Estimated by a model fitted to DFT

We ran ML-estimated HSE06 on the Li_Si-C_i complex in zircon (ZrSiO4) and found that its pair binding energy at total charge +2 is 4.89 eV. When a single Y atom replacing Hf next to Li on the Hf sublattice in monoclinic HfO2 is calculated with ML-predicted HSE06 (remark: shallow levels aren't counted), the +1/0 level below the conduction band minimum is 5.2 eV. We ran estimated HSE06 on Te on Si's site next to interstitial Fe in diamond cubic Si and found that its neutral-state association energy is 0.43 eV. When interstitial potassium beside magnesium on the carbon site in 4H-SiC is calculated with estimated HSE06, the binding energy with pair and constituents neutral is 2.87 eV. We ran ML-HSE06 on the 0 state of Si(O) diffusing via V(O) in Al2O3 (θ-phase) and found that its migration barrier is 3.35 eV. When the Fe interstitial next to the S_N substitutional defect in 2H-AlN is calculated with ML-HSE06 (remark: shallow levels aren't counted), the 0/-1 level relative to the VBM is 5.59 eV. We ran surrogate HSE06 on the nearest-neighbour pair of substitutional In on the Zn site and the F_i defect in wurtzite ZnO (remark: shallow levels aren't counted) and found that its transition level for +1/0 relative to the VBM is 0.02 eV. When a vanadium interstitial defect complexed with the oxygen self-interstitial in β-gallium oxide is calculated with ML-estimated HSE06 hybrid DFT, the binding energy (positive if they attract) (O_i(-2) + vanadium_i(+1) → O_i–vanadium_i(-1)) is 1.67 eV. We ran surrogate HSE06 on a vacancy on the W sublattice next to Si on the W sublattice in 2H-WSe2 (P63/mmc) (remark: shallow levels aren't counted) and found that its E(0/-1) − E_VBM is 0.35 eV. We ran ML-predicted HSE06 on O occupying one C site directly beside a single Au atom replacing C in cubic diamond (C) (remark: shallow levels aren't counted) and found that its charge transition level (-1/-2) below the conduction band minimum is 1.2 eV. When Si on In's site next to interstitial Na in zinc-blende InP is calculated with ML-HSE06, the binding energy (positive if they attract) (between neutral defects) is -0.4 eV. We ran ML-r2SCAN on mobile interstitial Hf in the 0 charge state in YF3 (orthorhombic) and found that its rate-limiting migration barrier is 1.09 eV. We ran estimated HSE06 on the Hf_Si-Fe_i pair in zinc-blende SiGe (an ordered alloy) and found that its binding energy (positive if they attract) (Hf_Si(0) + Fe_i(0) → Hf_Si–Fe_i(0)) is 0.23 eV. When migration of interstitial F in TiO2 (P42/mnm) (rutile, charge -1) is calculated with surrogate HSE06, the kinetic barrier to long-range diffusion is 0.44 eV. When P on O's site next to interstitial Cu in c-In2O3 is calculated with surrogate HSE06 (remark: shallow levels aren't counted), the (+6/+4) level measured from the valence band maximum is 1 eV. We ran surrogate HSE06 on Cd occupying one Si site directly beside Mg at a site normally held by Si in hafnon (HfSiO4) (remark: shallow levels aren't counted) and found that its energy of the +2/+1 transition below the conduction band bottom is 7.12 eV. We ran ML-estimated r2SCAN on Si interstitial with charge -2 in HfZrO4 (ordered ferroelectric) and found that its migration barrier is 1.01 eV. When substitutional Be on the Si sublattice diffusing with a Si vacancy in CoSi2 (Fm-3m) (fluorite-type) is calculated with ML-r2SCAN, the activation energy for migration is 1.56 eV. When Hf on Si's site next to Lu on Si's site in β-Si3N4 is calculated with surrogate HSE06, the association energy for Hf_Si(0) + Lu_Si(0) → Hf_Si–Lu_Si(0) is 0.22 eV. When Co_int in the 0 charge state in Ge (Fd-3m) (diamond-cubic) is calculated with ML-estimated HSE06, the migration energy is 0.19 eV. We ran surrogate HSE06 on Se on O's site next to Zn on Si's site in α-quartz SiO2 (P3221) and found that its energy released by the reaction Se_O(0) + Zn_Si(-2) → Se_O–Zn_Si(-2) is 0.7 eV. When the Be_W-N_S pair in bulk 2H-WS2 is calculated with ML-predicted HSE06, the binding energy (positive if they attract) (Fermi level at mid-gap) is -0.54 eV. When Sc occupying one Mo site in the first coordination shell of one Te atom in place of a host S atom in bulk 2H-MoS2 is calculated with ML-predicted HSE06, the energy gain upon Sc_Mo(-1) + Te_S(0) → Sc_Mo–Te_S(-1) is 0.17 eV. When the first-neighbour pair formed by P on the O sublattice and substitutional Ge on the Zr site in monoclinic ZrO2 (P21/c) is calculated with ML-predicted HSE06, the binding energy in the neutral charge state is 1.61 eV.